Provenance: each value below was estimated by a machine-learned model emulating the named method, and none was calculated or measured. Some random noise has been added.

Surrogate r2SCAN puts the segregation energy (minimum dopant energy over interface sites minus its energy within the semiconductor) for an interface between Pt<sub>2</sub>Ge (Fe2P type) and Ge(001) containing interstitial Pd (remark: an idealized interface) at -1.53 eV.
As for Te substituting for Si at the interface of Ta<sub>3</sub>Au (relaxed from COD 1510309) on Si(110) (remark: an idealized interface), the segregation energy per dopant atom with surrogate r2SCAN comes out at -2.08 eV.
Question: For Ag at an interstitial site at the interface of IrGe (MnP type) on Si(111) (remark: an idealized interface), what is the minimum segregation energy (interface minus semiconductor interior, at the most favourable site) in surrogate r2SCAN? Answer: -2.5 eV.
The entry for Zn on the Si sublattice at the boundary between Si(110) and a film of LaGa<sub>2</sub> (remark: an idealized interface) records the surrogate r2SCAN segregation energy (best interface site versus semiconductor bulk, negative values favour pile-up) as -1.8 eV.
For the Hf_i defect at an interface site in the Ni<sub>2</sub>B/Si(001) stack (remark: an idealized interface), surrogate r2SCAN gives the dopant segregation energy (best interface site relative to the semiconductor interior, negative if the interface is preferred) as -2.27 eV.
This section concerns substitutional N sitting between the Au (fcc) film and the Si(110) surface (remark: an idealized interface), whose segregation energy (minimum dopant energy over interface sites minus its energy within the semiconductor) in surrogate r2SCAN is -1.9 eV.
